Estimates, from a fitted model

Columns: ML-estimated electrical resistivity [microhm-centimetres]; ML-estimated thermal conductivity [W/(m K)]; ML-estimated formation enthalpy [eV atom⁻¹]
CdRu, 26.9 33.2 0.20
Al4Y5Ba5, 143 2.12 -0.23